At the ML-r2SCAN meta-GGA level, MgNb2Ni9 in P4/mmm, No. 123 shows a spin polarisation at Fermi level of 4 %.

At the ML-HSE06 hybrid DFT level, K2Al2As2O7 in P-3m1, No. 164 shows an estimated least direct gap of 5.7 eV.

At the ML-r2SCAN meta-GGA level, Ca2NiGe3 in P6/mmm shows an absorption of a small sphere in water (700 to 1350 nm) of 8.4 μm²/μm³.

According to ML-r2SCAN meta-GGA, Al4ZnFeCo10O4 in R3m, No. 160 has a spin polarisation at Fermi level of -11 %.

At the ML-r2SCAN meta-GGA level, Sc4ZrCu5 in P4/mmm, No. 123 shows a reflectance (650 nm) of 51 %.

According to ML-r2SCAN meta-GGA, HfIrIn2 in P4/mmm has a lowest plasma frequency of 4.2 eV.

At the ML-r2SCAN meta-GGA level, DyUN2 in R-3m, No. 166 shows a longitudinal sound speed of 5.2 km/s.

At the ML-r2SCAN meta-GGA level, BaMnAs2 in P4/nmm shows an interband ε2 (3 eV) of 8.

According to ML-r2SCAN meta-GGA, RbAg(AsO3)2 in P21/c, No. 14 has a mean sound speed of 2.0 km/s.

At the ML-r2SCAN meta-GGA level, CaNiPtGe2 in I-4m2 shows a longitudinal sound speed of 4.2 km/s.

According to ML-r2SCAN+rVV10 shifted to the HSE06 gap, CaSnF4 in P4/nmm has a refractive index at 589 nm (along c) of 1.8.

According to ML-r2SCAN+U, SrCaCr2Rh2O8 in P1 (at 300 K) has a lattice thermal conductivity (c) of 6 W/(m K).

At the ML-r2SCAN+rVV10 level, C12H10AgN5O3 in P-1 shows a cohesive energy with spin-orbit coupling of 4.9 eV/atom.

According to ML-r2SCAN meta-GGA, NdBaGa3 in I4mm, No. 107 has an elastic constant (C66) of 36 GPa.

At the ML-r2SCAN, against HSE06's band edges level, the F interstitial in AuCsGaAlTe4 in I-4, No. 82 shows a defect's deepest level, from the nearer band edge of 0.45 eV.

At the ML-r2SCAN meta-GGA level, LaCr2Al20 in Fd-3m shows a mean interband ε2 from 800 to 2500 nm of 89.